Lu3Al5O12 (space group Ia-3d), neutral Lu vacancy, Lu-rich / ML-r2SCAN meta-GGA / net moment change 2.47 μ_B
triclinic Mg$_{11}$H$_{10}$N$_{2}$ (space group P$\bar{1}$) / ML-r2SCAN + spin-orbit coupling / spin-splitting parameter α of the conduction band 0.0000 eV Å
SrSc3Si4Ge8Au8 (space group P-3m1) / ML-r2SCAN meta-GGA / volume-normalised absorption cross-section of a small spherical particle in water over 700–1350 nm 4.35 μm²/μm³
orthorhombic cesium manganese tin oxide Cs$_{2}$MnSnO$_{4}$ (space group Fddd) / ML-r2SCAN+rVV10 / estimated slope of the minimum direct gap vs. ln(V/V$_{0}$) -0.49 eV
Ba8Y3InBi4S20 (space group Cmc21) / ML-r2SCAN meta-GGA / F$_{vib}$ including zero-point energy at 298 K -33 meV per atom
orthorhombic gadolinium yttrium oxide Gd$_{7}$YO$_{12}$ (space group I2$_{1}$2$_{1}$2$_{1}$) / ML-r2SCAN and HSE06 / refractive index 1.93
monoclinic SnCdAsP (space group Cc) / ML-r2SCAN meta-GGA / electronic part of the polarisability (α$_{el}$) 21.0 Å³ per formula unit
SrPt2ZnFe2 (space group P-3m1) / ML-r2SCAN meta-GGA / ε$_{2}$^inter(3 eV) 11.4
tetragonal silver indium lanthanum telluride Ag$_{2}$InLaTe$_{4}$ (space group I$\bar{4}$2m) / ML-r2SCAN+rVV10 / cohesive energy with SOC 3.42 eV atom⁻¹
tetragonal Ti-Ta-Co compound Ti$_{4}$TaCo$_{5}$ (space group P4/mmm) / ML-r2SCAN meta-GGA / degree of spin polarization of the current 40 %
triclinic Ge$_{8}$H$_{26}$S$_{4}$Ta$_{2}$ (space group P$\bar{1}$) / ML-r2SCAN+rVV10 shifted to the HSE06 gap / ν$_{d}$ 12.6
Rb2ZnTe2 (space group P-1) / ML-r2SCAN+rVV10 shifted to the HSE06 gap / estimated absorption threshold measured from the band-gap energy 0.120 eV